Machine-learning estimates, not calculations

With ML-r2SCAN+rVV10, we obtain for the interface between Cu3Au (111) and C-terminated antiperovskite-type Ti3AlC (111) (remark: this method has passed no lab check, and failed one on pairs that react) a work of separation of 3.04 J/m².
With ML-r2SCAN+rVV10, we obtain for R-3m RbLaS2 (10-11) deposited on I-42d MgSiAs2 (110) a work of separation of 0.68 J/m².
Calculations on P-3m1 CaO2H2 (0001) deposited on P42/ncm AuI (001) with ML-r2SCAN+rVV10 yield a work of separation of 0.2 J/m².
Calculations on P6/mmm NbB2 (0001) deposited on P42/mnm RuO2 (100) with ML-r2SCAN+rVV10 yield a work of separation of 4.92 J/m².
With ML-r2SCAN+rVV10, we obtain for the interface between NiAl (110) and Ta-terminated TaN (0001) (ε-TaN type) (remark: this method has passed no lab check, and failed one on pairs that react) a work of separation of 4.99 J/m².
With ML-r2SCAN+rVV10, we obtain for Pm-3m SrHg (100) deposited on Pm-3m PaIr3 (110) a work of separation of 3.05 J/m².
With ML-r2SCAN+rVV10, we obtain for P63/mmc Ru(0001) on I-42d CuBS2(103) (remark: this method failed a lab check: work of separation) a work of separation of 2 J/m².
With ML-r2SCAN+rVV10, we obtain for P42/mnm RuO2 (110) deposited on Fm-3m Al (110) a work of separation of 3.39 J/m².